Wherever a method is named below, the value is a machine-learned estimate of what it would give, not a calculation or measurement. Some random noise has been added.

Note that the ML-predicted r2SCAN segregation energy (negative when the best interface site is more stable than a site inside the semiconductor) for a substitutional Sn atom at the interface of Si(001) with an overlayer of TiIr (remark: an idealized interface) is -0.4 eV.
System: the MgGa2/Si(111) interface with the W_i defect (remark: an idealized interface); functional: ML-predicted r2SCAN; interface segregation energy: -1.8 eV.
ML-predicted r2SCAN puts the segregation energy (final minus initial energy as the dopant leaves the semiconductor interior for the best interface site) for substitutional As at the interface of Yb on Si(111) (remark: an idealized interface) at -0.90 eV.
For the Lu5Si3 (relaxed from COD 7222809)/Si(001) heterointerface hosting one Sb atom in place of a host Si atom (remark: an idealized interface), the energy of segregation (dopant at the optimal interface site minus dopant in the semiconductor) at the ML-predicted r2SCAN level of theory is about -0.4 eV.
In ML-predicted r2SCAN, the dopant segregation energy (positive if the dopant prefers the semiconductor interior to every interface site) associated with the Pt5Ga3/Si(001) interface with substitutional N on the Si site (remark: an idealized interface) is -2.4 eV.
For the minimum segregation energy (interface minus semiconductor interior, at the most favourable site) for the Te-on-Ge substitution at the boundary between Ge(001) and a film of amorphous Tm0.9Zn0.1O1.45 (remark: an idealized interface; a learned potential made the glass), the ML-predicted r2SCAN value is -2.05 eV.
Note on C occupying one Si site at the interface that Si(111) forms with TiNi3 (remark: an idealized interface): interfacial segregation energy with ML-predicted r2SCAN is about -0.7 eV.
Modelling an interface between EuSi2 (ThSi2 type) and SiGe(001) containing substitutional Be on the Si site (remark: an idealized interface) with ML-predicted r2SCAN, one finds that the segregation energy (energy change on moving the dopant from inside the semiconductor to its most stable interface site) is about -0.5 eV.
Result for Si substituting for Ge at the boundary between Ge(111) and a film of HfC (remark: an idealized interface), ML-predicted r2SCAN level, best-site segregation energy (interface minus semiconductor interior): 0.3 eV.
Using ML-predicted r2SCAN, we find that the segregation energy (minimum dopant energy over interface sites minus its energy within the semiconductor) for Zn at an interstitial site at the Si(110) face beneath a layer of Y (remark: an idealized interface) is -3.0 eV.
The ML-predicted r2SCAN functional places the segregation energy (final minus initial energy as the dopant leaves the semiconductor interior for the best interface site) for the N-on-Ge substitution located at the Ge(111)/Ca5Si3 boundary (remark: an idealized interface) at about -1.5 eV.
The interfacial dopant segregation energy for one S atom in an interstitial position at the amorphous Dy2O3/SiGe(001) interface (remark: an idealized interface; a learned potential made the glass), according to ML-predicted r2SCAN, is about -2.3 eV.
